Compound, Space group, Functional, Predicted absorption onset relative to the band gap [eV]
PtSe2S6, R3, ML-r2SCAN+rVV10 shifted to the HSE06 gap, 0.209
Na₂CuSbS₄, "P4/mmm, No. 123", ML-r2SCAN+rVV10 shifted to the HSE06 gap, 0.207
Y₃Tl₄Zn₄BiSe₁₂, "C2/c, No. 15", ML-r2SCAN+rVV10 shifted to the HSE06 gap, 0.478
C₃H₁₀CdNO₇P, "Cc, No. 9", ML-r2SCAN+rVV10 shifted to the HSE06 gap, 0.293
PtRe₂O₈, "P3̄, No. 147", ML-r2SCAN+rVV10 shifted to the HSE06 gap, 0.149
Na3Ba3BP4, P63mc, ML-r2SCAN shifted to the HSE06 gap, 0.165
MgCa₂O₃, "Cmc2₁, No. 36", ML-r2SCAN shifted to the HSE06 gap, 0.133
Zn₂SrSe₃, "P3̄m1, No. 164", ML-r2SCAN+rVV10 shifted to the HSE06 gap, 0.276
Mg₈Be₈PbSn₁₅P₃₂, "P1, No. 1", ML-r2SCAN shifted to the HSE06 gap, 0.156
C₆H₁₂CaPdO₁₂, "C2/c, No. 15", ML-r2SCAN+U+rVV10 shifted to the HSE06 gap, 0.125
Si₂₀H₂₂B₂N₂O₁₄, "P1̄, No. 2", ML-r2SCAN+rVV10 shifted to the HSE06 gap, 0.144
BaCaTaN₃, "C2/c, No. 15", ML-r2SCAN shifted to the HSE06 gap, 0.187
BaFeRhS₄, "P4/mbm, No. 127", ML-r2SCAN shifted to the HSE06 gap, 0.174
NiBe3P6Te2O24, P1, ML-r2SCAN+U shifted to the HSE06 gap, 0.104
CsLiBrCl, Cmcm, ML-r2SCAN shifted to the HSE06 gap+SOC, 0.146
U₂ICl₇O₂, "P2₁, No. 4", ML-r2SCAN shifted to the HSE06 gap+SOC, 0.015
Sn₂ZnSiTe₂S₂, "C2, No. 5", ML-r2SCAN shifted to the HSE06 gap, 0.347
KNa2Li3AlH9, Cmcm, ML-r2SCAN shifted to the HSE06 gap, 0.728
LiV₇O₁₆, "Pm, No. 6", ML-r2SCAN+U shifted to the HSE06 gap, 0.109
Bi₂Te₂O, "Immm, No. 71", ML-r2SCAN+rVV10 shifted to the HSE06 gap, 0.226
BePtCl6, P-31c, ML-r2SCAN+rVV10 shifted to the HSE06 gap, 0.082
Rb₈VAs₇Se₃O₂₁, "P1, No. 1", ML-r2SCAN+rVV10 shifted to the HSE06 gap, 0.372
Si11H15N5O2, P-1, ML-r2SCAN+rVV10 shifted to the HSE06 gap, 0.155
C₂₃H₁₅SrO, "P1̄, No. 2", ML-r2SCAN+rVV10 shifted to the HSE06 gap, 0.052
AlBi₂ScO₆, "R3, No. 146", ML-r2SCAN shifted to the HSE06 gap, 0.144
Si(BO₃)F, "R3, No. 146", ML-r2SCAN shifted to the HSE06 gap, 0.980
P12H28BrN, I-4, ML-r2SCAN+rVV10 shifted to the HSE06 gap, 0.076
Y₃PO₆, "Cmc2₁, No. 36", ML-r2SCAN+U shifted to the HSE06 gap, 0.178
Ba3CaTa2S9, P-3m1, ML-r2SCAN shifted to the HSE06 gap, 0.361
AcAsAlH, P3m1, ML-r2SCAN shifted to the HSE06 gap, 0.621
Tl₂Hg₂PbCl₈, "P1̄, No. 2", ML-r2SCAN+U+rVV10 shifted to the HSE06 gap, 0.263
CsLiUTe₃, "Cmcm, No. 63", ML-r2SCAN+rVV10 shifted to the HSE06 gap, 0.210